ML-r²SCAN+U gives GaMgO₄Ta [P4₁22] a bulk modulus B of 142 GPa.
ML-HSE06 predicts that C₆F₂₆IrO₆PSb₄ [P1] has an estimated band-gap energy of 4.01 eV.
ML-r²SCAN+U+rVV10 and HSE06 predicts that AsF₈Fe₂Sb [Pmc2₁] has a low-frequency dielectric constant of 10.7.
ML-r²SCAN+rVV10 gives the 1L MoSSe (Se side down)/Al (111) interface an energy per unit area to separate the interface into unrelaxed slabs of 0.41 J/m^2.
ML-r2SCAN predicts that Ca₃Pd₄Sb₄ [Immm] has a bulk modulus B of 78 GPa.
ML-r²SCAN+rVV10 gives the RhS bilayer (remark: this method failed a lab check) a work of separation of 0.521 J/m^2.
ML-r²SCAN+rVV10 predicts that LiRbSe [Im3̄m] has a me* of 0.28 m0.
ML-r2SCAN predicts that BaPPb (110) [P4/nmm] has an E_surf of 0.31 J/m^2.
ML-r2SCAN gives CaIr₂Ni₄ (0001) [P3̄1m] a vacuum work function of 2.70 eV.
ML-r²SCAN with HSE06's shift gives a-WO₃ (remark: a learned potential made the glass; this method failed a lab check) an estimated Tauc gap of 3.90 eV.
ML-r²SCAN+rVV10 gives Na₄Rb₆Sr₁₃ [Im3̄] a bulk modulus B of 8.9 GPa.
ML-HSE06 gives amorphous Si82Sc18 oxynitride with 28% N (remark: a learned potential made the glass) an estimated band gap including tail states of 4.39 eV.
an ML model of the study of adsorption in HSE06 (starting from r²SCAN's structures) gives C₆TiV₅ (111) [C2/m] an adsorption energy E_ads of Cl at the HSE06 level of -1.12 eV.
ML-r2SCAN predicts that As₄NiPd₃ [C2/m] has a formation energy per atom of -0.29 eV/atom.
ML-r²SCAN+U+rVV10 gives Ba₂FeO₆U (105) [I4/mmm] an ionisation energy of 3.82 eV.
ML-r²SCAN+rVV10 with HSE06 band edges gives a film of NbB (010) [Cmcm] on ZnGa₂O₄ (100) [Fd3̄m] (remark: this method failed a lab check) a Schottky barrier Φn of 0.62 eV.